Machine-learning estimates, not calculations

{"formula": "Ti6Ge5(011) on top of nickel monoboride (110)", "xc": "ML-r²SCAN+rVV10", "work of separation W_sep [J/m^2]": 3.91}
{"formula": "zirconium disilicide (010) on top of HgIn(10-14)", "xc": "ML-r²SCAN+rVV10", "work of separation W_sep [J/m^2]": 2}